# Output of a DFT surrogate for materials that may not exist (not first-principles results)

ML-r²SCAN+rVV10 run on amorphous Ge5In37S47Se11 (remark: a learned potential made the glass) finished: modulus of elasticity = 40.4 GPa
ML-r2SCAN meta-GGA run on amorphous Fe63Nb26Co11 (remark: a learned potential made the glass; the modulus is about 15% above a fully relaxed glass's) finished: modulus of elasticity = 142 GPa
ML-r²SCAN+rVV10 run on amorphous In0.43Sn0.41Mg0.16O1.625 (remark: a learned potential made the glass) finished: modulus of elasticity = 119 GPa
ML-r²SCAN+rVV10 run on amorphous Ag53B40Zr7 oxide (remark: a learned potential made the glass) finished: modulus of elasticity = 57 GPa
ML-r2SCAN meta-GGA run on amorphous Co55Fe26B19 (remark: a learned potential made the glass; the modulus is about 15% above a fully relaxed glass's) finished: modulus of elasticity = 177 GPa
ML-r²SCAN+rVV10 run on amorphous In0.57Si0.26Ga0.17O1.63 (remark: a learned potential made the glass) finished: modulus of elasticity = 96 GPa
ML-r2SCAN meta-GGA run on amorphous B45Ni46Sc9 (remark: a learned potential made the glass; the modulus is about 15% above a fully relaxed glass's) finished: modulus of elasticity = 179 GPa
ML-r²SCAN+rVV10 run on amorphous Ga1S13Se86 (remark: a learned potential made the glass) finished: modulus of elasticity = 11.3 GPa
ML-r²SCAN+rVV10 run on amorphous Si0.74La0.16Hf0.1O1.92 (remark: a learned potential made the glass) finished: modulus of elasticity = 69 GPa
ML-r²SCAN+rVV10 run on amorphous Ge45Sb13Se42 (remark: a learned potential made the glass) finished: modulus of elasticity = 33.5 GPa
ML-r²SCAN+rVV10 run on amorphous In0.8W0.11Mg0.09O1.62 (remark: a learned potential made the glass) finished: modulus of elasticity = 101 GPa
ML-r²SCAN+rVV10 run on amorphous Sb41Te30Se29 (remark: a learned potential made the glass) finished: modulus of elasticity = 20.3 GPa
ML-r²SCAN+rVV10 run on amorphous In0.59Hf0.27Ga0.08P0.06O1.695 (remark: a learned potential made the glass) finished: modulus of elasticity = 110 GPa
ML-r²SCAN+rVV10 run on amorphous Hf0.65Lu0.18Ta0.1Al0.07O1.925 (remark: a learned potential made the glass) finished: modulus of elasticity = 139 GPa
ML-r²SCAN+rVV10 run on amorphous Al26In5Te69 (remark: a learned potential made the glass) finished: modulus of elasticity = 24.1 GPa
ML-r²SCAN+rVV10 run on amorphous Fe39H18Si43 (2.418 g/cm3) (remark: a learned potential made the glass) finished: modulus of elasticity = 176 GPa
ML-r²SCAN+rVV10 run on amorphous Ge23Sb27Se50 (remark: a learned potential made the glass) finished: modulus of elasticity = 23.7 GPa
ML-r²SCAN+rVV10 run on amorphous In11Se6Te14Y69 (remark: a learned potential made the glass) finished: modulus of elasticity = 52.2 GPa
ML-r²SCAN+rVV10 run on amorphous Hf0.84Mg0.16OxNy (N/(N+O) = 0.48) (remark: a learned potential made the glass) finished: modulus of elasticity = 160 GPa
ML-r²SCAN+rVV10 run on amorphous Ga0.51Ta0.49O1.99 (remark: a learned potential made the glass) finished: modulus of elasticity = 90 GPa
ML-r2SCAN meta-GGA run on amorphous B14Co75Ti11 (remark: a learned potential made the glass; the modulus is about 15% above a fully relaxed glass's) finished: modulus of elasticity = 166 GPa
ML-r²SCAN+rVV10 run on amorphous Zn74P26 oxide (remark: a learned potential made the glass) finished: modulus of elasticity = 76 GPa
ML-r²SCAN+rVV10 run on amorphous Al91N9 (2.467 g/cm3) (remark: a learned potential made the glass) finished: modulus of elasticity = 117 GPa
ML-r²SCAN+rVV10 run on amorphous Zn0.61W0.19Mg0.1Ga0.1O1.43 (remark: a learned potential made the glass) finished: modulus of elasticity = 76 GPa
ML-r²SCAN+rVV10 run on In19Al7.9Sn7.1Zn5.6O60.3 glass (remark: a learned potential made the glass) finished: modulus of elasticity = 115 GPa
ML-r²SCAN+rVV10 run on amorphous In0.72Si0.21W0.07O1.71 (remark: a learned potential made the glass) finished: modulus of elasticity = 92 GPa
ML-r²SCAN+rVV10 run on amorphous Si38Sr31Ti31 oxide (remark: a learned potential made the glass) finished: modulus of elasticity = 71 GPa
ML-r²SCAN+rVV10 run on amorphous La0.53Hf0.38Zr0.09O1.735 (remark: a learned potential made the glass) finished: modulus of elasticity = 102 GPa
ML-r²SCAN+rVV10 run on amorphous Hf0.54Mg0.25Zr0.18Si0.03OxNy (N/(N+O) = 0.11) (remark: a learned potential made the glass) finished: modulus of elasticity = 144 GPa
ML-r²SCAN+rVV10 run on amorphous Si0.95Al0.05OxNy (N/(N+O) = 0.72) (remark: a learned potential made the glass) finished: modulus of elasticity = 212 GPa
ML-r²SCAN+rVV10 run on amorphous C23H11Mo39Na27 (2.983 g/cm3) (remark: a learned potential made the glass) finished: modulus of elasticity = 160 GPa
ML-r²SCAN+rVV10 run on amorphous Pb0.82Sc0.18O1.09 (remark: a learned potential made the glass) finished: modulus of elasticity = 36.0 GPa